crystal  functional  remark  dens. [g cm⁻³]
glassy Ta0.83Ge0.17O2.415  ML-r2SCAN+rVV10  a learned potential made the glass  6.93
melt-quenched amorphous Co26Hf56In18  ML-r2SCAN+rVV10  a learned potential made the glass  12.21
glassy Si0.68Sc0.21La0.11OxNy (N/(N+O) = 0.46)  ML-r2SCAN+rVV10  a learned potential made the glass  3.49
glassy Zr0.63Nb0.37O2.185  ML-r2SCAN+rVV10  a learned potential made the glass  5.18